Rb₂AuAl (F-43m) / ML-DFT-r2SCAN / ε_2 at 1 eV excluding the intraband (Drude) term: 16.2
P63/mmc NbSe2(0001) on Pm-3m NbV3(100) / ML-r2SCAN+rVV10 / contact potential difference: 1.91 eV
Ni₆O₅F₇ (Pmna) / ML-r2SCAN+U / modulus of hydrostatic compression: 112 GPa
LiZr₃As₃AtRh₃ (P-1) / ML-DFT-r2SCAN / electron effective mass including polaronic renormalisation: 0.88 mₑ
KZnScTe₃ (Cmcm) / ML-r2SCAN+rVV10 shifted to the HSE06 gap / estimated blueshift of the absorption onset from the bandgap: 0.140 eV
SrNdCrRuO₆ (P2₁) / ML-DFT-r2SCAN / phonon contribution to the Helmholtz free energy (T = 298 K): 34 meV atom⁻¹
MgRhAl (P-62m) / ML-DFT-r2SCAN / estimated band gap with SOC: 0.00 eV
potassium bifluoride (KHF₂) (I4/mcm), interstitial Li (Liᵢ) / ML-r2SCAN with HSE06 band edges (remark: further charges may be stable) / (+/0) donor level below the conduction band: 0.57 eV
Al2GaCu12Sn3 (I4/mcm) / ML-DFT-r2SCAN / reflectivity for light of wavelength 450 nm: 62.4 %
PdCuSn₂ (P-3m1) / ML-DFT-r2SCAN / min. plasma freq.: 6.42 eV
Tl₃Y₂ScP₆ (P2₁) / ML-r2SCAN+rVV10 shifted to the HSE06 gap / long-wavelength index of refraction: 3.58
CrMn2SbN (P4/mmm) / ML-DFT-r2SCAN / ε_2 at 1.5 eV excluding the intraband (Drude) term: 22.6
FrRbMgF₄ (I4mm) / ML-DFT-HSE06 / estimated band gap with SOC: 7.68 eV
Zr₂Rh₂HfGe (P4mm) / ML-DFT-r2SCAN / total density of states (TDOS) at E_F: 0.64 per eV per atom
Eu₂IrO₃ (Pca2₁) / ML-DFT-r2SCAN / electrical resistivity times electron MFP: 39.9 ×10⁻¹⁶ Ω m²
Mn2RhIr (P4/mmm) / ML-DFT-r2SCAN / root-mean-square Fermi velocity: 4.17 ×10⁵ m/s